{"formula": "B2 TbZn(111)/hexagonal perovskite Ba5Ta4O15(0001)", "xc": "ML-r²SCAN+rVV10", "shortest distance across [Å]": 2.23}
{"formula": "half-Heusler YNiSb(110)/TiO2(110) [P4_2/mnm]", "xc": "ML-r²SCAN+rVV10", "shortest distance across [Å]": 2.05}
{"formula": "F-43m GaP(110) on R-3m YOF(01-12), fit 2", "xc": "ML-r²SCAN+rVV10", "shortest distance across [Å]": 1.92}
{"formula": "cubic FeCo(110)/tetragonal BAsO4(100)", "xc": "ML-r²SCAN+rVV10", "shortest distance across [Å]": 1.87}